Compound	Space group	Theory	Efficiency of an ideal solar cell 0.5 μm thick by direct absorption [%]
F₂O₁₂Y₈	P-1, no. 2	ML-r2SCAN shifted to the HSE06 gap	0.0